Estimates, from a fitted model

Columns: ML-estimated compression modulus [GPa]; ML-estimated enthalpy of formation ΔH_f [eV/atom]; ML-estimated shear modulus μ [GPa]; ML-estimated thermal conductivity [W/m·K]
Hg4TeSe3 is 51 -0.20 15 0.91
NbBa3Mo0.6W0.4O8.5 is 78 -2.98 42 1.14
BaBi is 29.9 -1.05 16 3.83
Nb2SnC0.99N0.01 is 182 -0.51 80 27.6
LiSnF3 is 21.7 -2.67 15 1.79
Ba2Pr0.3Nd0.7Cu3O6.92 is 111 -2.11 61 4.89
YCr3(BO3)4 is 192 -2.75 90 7.6
Zn3AsClO4 (No. 198) is 67 -1.62 25 1.88
AlCoMo6H38O40 (No. 2) is 26.7 -1.33 13 1.63
Mn12Nb2AuC4 is 173 -0.19 90 5.8
Rh2S is 190 -0.32 66 10.2
DySe is 84 -2.08 36 20.8
Cs2TiBr4.2Cl1.8 is 12.5 -1.85 6.7 0.454
Ca3CuNb2O9 is 137 -2.91 66 2.17
Mg0.16Fe1.84GeO4 is 158 -1.79 55 3.79
TmNi2Ca0.02Si1.98 is 145 -0.80 67 30.9
LaPb2 is 49.5 -0.62 22 12.5
Zn0.84Be0.16Te is 53 -0.58 26 5.0
GaPSe2 is 31.1 -0.49 19 3.68
CrAs2 is 121 -0.22 80 6.4
Dy3H8 (No. 162) is 84 -0.64 53 5.2
NaPrSb4Pb4O16 is 99 -1.79 50 1.26
GdDyO4 is 157 -3.33 66 3.31
Nb0.78Ti0.22FeSb is 150 -0.36 80 8.8
CeSiGa (No. 109) is 88 -0.71 56 3.11
HPt is 215 0.09 51 45.2
Co3P is 196 -0.40 74 3.55
Pt12H2O25 is 215 -0.61 77 20.5
Nb0.37Mo0.63B2 is 285 -0.52 200 57
TiFeGeRh is 198 -0.63 80 9.4
BeFe2S4 is 67 -0.70 29 5.4
Cs2ReH9 is 12.8 -0.24 6.1 1.44